Rough figures, taken from calculations and perturbed at random.

The approximate r2SCAN+rVV10 with HSE06 band edges value of the hole barrier from WTeS into WSeTe for the 2D heterostructure WSeTe/WTeS (remark: this method failed a lab check: barrier for holes) is -1.6 eV.
According to approximate r2SCAN+rVV10 with HSE06 band edges, the hole barrier from PtSeTe into PtTeSe for the 2D heterostructure PtTeSe/PtSeTe (remark: this method failed a lab check: barrier for holes) equals 0.7 eV.
Approximate r2SCAN+rVV10 with HSE06 band edges hole barrier from HfS₂ into Mo₀.₅W₀.₅S₂ for the 2D heterostructure MoₓW₁₋ₓS₂ (x = 0.5)/HfS₂ (remark: this method failed a lab check: barrier for holes): about -1.1 eV.
Approximate r2SCAN+rVV10 with HSE06 band edges | the 2D heterostructure Bi₂Te₂S/PtO₂ (remark: this method failed a lab check: barrier for holes) | hole barrier from PtO₂ into Bi₂Te₂S | -2.01 eV
Based on approximate r2SCAN+rVV10 with HSE06 band edges, the hole barrier from WSi₂N₄ into ZnPS₃ for ZnPS3 on WSi2N4 (remark: this method failed a lab check: barrier for holes) is estimated at about 1.04 eV.
Going by approximate r2SCAN+rVV10 with HSE06 band edges, the hole barrier from Mo₀.₂₅W₀.₇₅Se₂ into GaS for the 2D heterostructure GaS/MoₓW₁₋ₓSe₂ (x = 0.25) (remark: this method failed a lab check: barrier for holes) should be 1.37 eV.
Modelling WTe2 on WTeS (remark: this method failed a lab check: barrier for holes) with approximate r2SCAN+rVV10 with HSE06 band edges, one finds that the hole barrier from WTeS into WTe₂ is -1.5 eV.
If you need the hole barrier from MoTe₂ into HfSeS for HfSeS on MoTe2 (remark: this method failed a lab check: barrier for holes), approximate r2SCAN+rVV10 with HSE06 band edges gives about 0.9 eV.
For the hole barrier from BiI₃ into MoSeTe for MoSeTe on BiI3 (remark: this method failed a lab check: barrier for holes), the approximate r2SCAN+rVV10 with HSE06 band edges value is -2.07 eV.
Next is ZrS2 on Mo0.75W0.25Te2 (remark: unreliable, as it has next to no gap; this method failed a lab check: barrier for holes), where approximate r2SCAN+rVV10 with HSE06 band edges puts the hole barrier from Mo₀.₇₅W₀.₂₅Te₂ into ZrS₂ at about 1.26 eV.
The approximate r2SCAN+rVV10 with HSE06 band edges data give the hole barrier from PtSe₂ into MoTeSe for the 2D heterostructure MoTeSe/PtSe₂ (remark: this method failed a lab check: barrier for holes) as about 0.11 eV.
The predicted hole barrier from WSi₂N₄ into MgAl₂Se₄ for MgAl2Se4 on WSi2N4 (remark: this method failed a lab check: barrier for holes), using approximate r2SCAN+rVV10 with HSE06 band edges, is -0.72 eV.
At the approximate r2SCAN+rVV10 with HSE06 band edges level, the hole barrier from WTeS into SnS₂ for the 2D heterostructure SnS₂/WTeS (remark: this method failed a lab check: barrier for holes) is 1.38 eV.
Checked the approximate r2SCAN+rVV10 with HSE06 band edges hole barrier from MoSe₂ into SnS for SnS on MoSe2 (remark: this method failed a lab check: barrier for holes) and got -0.29 eV.
For the 2D heterostructure WTe₂/WSi₂N₄ (remark: this method failed a lab check: barrier for holes), we find the approximate r2SCAN+rVV10 with HSE06 band edges hole barrier from WSi₂N₄ into WTe₂ to be about -1.21 eV.
The value we adopt for the approximate r2SCAN+rVV10 with HSE06 band edges hole barrier from WS₂ into Ca(OH)₂ of the 2D heterostructure Ca(OH)₂/WS₂ (remark: this method failed a lab check: barrier for holes) is 0.0 eV.
Approximate r2SCAN+rVV10 with HSE06 band edges puts the hole barrier from MoSi₂N₄ into MoSe₂ for MoSe2 on MoSi2N4 (remark: this method failed a lab check: barrier for holes) at about -0.4 eV.
